Estimates, from a fitted model

Columns: ML-estimated band gap [eV]; ML-estimated Debye temperature Θ_D [K]; ML-estimated room-temperature thermal conductivity [W/(m K)]
FeZnW3O8: 1.24 390 3.96
Ba1.6Sr0.4CdP2 (Cmc21): 1.41 240 1.10
K4Mg0.96Ca0.04W3O12: 4.55 300 1.71
GaAs0.14P0.86: 2.12 420 26.1
Sm3SbS3: 0.98 250 1.33
EuCu2PbSe4: 1.00 180 0.87
BaSn7P12: 0.92 290 1.76
MnV0.75As0.25H2O5: 2.23 410 1.96
Tl6As4O9 (P1): 2.49 160 1.39
CdAsS3: 2.38 220 1.14
SrTmCu0.75K0.25Se3: 1.94 220 1.22
ordered Te0.5Se0.5Tl: 0.47 120 0.412
CsInSe0.4Te1.6: 2.02 120 0.490
Ca2ZnWO6: 3.61 440 2.44
Tl0.24K0.56Fe1.6Se2: 0.66 180 1.45
Ce3AsS5Br2: 2.30 240 0.91
YNiTaO5: 3.16 460 2.92
Cd4P2Au3 (Pbca): 0.81 180 13.2
Sb0.5Bi1.5O3: 2.75 230 1.08
Cs2Cd(SO3)2: 5.24 240 1.03
Cs3Au2Br9: 1.68 110 0.424
Al1.85In0.15ZnS4: 3.52 410 3.02
SrHgSnO4: 3.00 320 2.04
LuMoO4: 1.49 430 4.21